ML estimates for known or invented materials.

When O migration by the vacancy mechanism in PbBiO2(NO3) (space group Pca21) (charge: -2, path: the easiest) is calculated with ML-r2SCAN on a learned potential's paths, the diffusion barrier is 0.54 eV.